Formula & Space group & Method & Volumetric mass density [g/cm3] \\
\hline
thorium zirconium oxide ThZr$_{2}$O$_{6}$ & P$\bar{3}$1m & ML-r2SCAN+rVV10 & 6.74 \\
KNaAg6Se4 & P-3m1 & ML-r2SCAN & 5.99 \\